These calculated values have been blurred a little, so none is exact

Compound	Space group	Case	Functional	Remark	Result
h-boron nitride	-	pair made of a N-on-B antisite defect and the B vacancy	approximate HSE06	N_B–v_B(+2) may not be converged; N_B(+2) may not be converged; v_B can rearrange into a lower defect	binding energy (positive if they attract) (N_B(+2) + v_B(0) → N_B–v_B(+2)) 3.97 eV
monoclinic hafnium dioxide	-	pair made of C replacing O and Ta replacing Hf	approximate HSE06	-	transition level above valence band (+4/+3) 2.82 eV
α-quartz silicon(IV) oxide	P3221	pair made of Mg replacing Si and interstitial F	approximate HSE06	Mg_Si–F_i(+1) can rearrange into a lower defect; the host may rearrange around Mg_Si–F_i(+1); Mg_Si–F_i(0) can rearrange into a lower defect; Mg_Si–F_i can rearrange into a lower defect	transition level above valence band (+1/0) 0.84 eV
zinc-blende ZnS	-	V_Zn-mediated Ni_Zn diffusion, 2- charge state, unpaired electrons: 2	approximate r2SCAN	-	migration barrier (in all three dimensions) 1.52 eV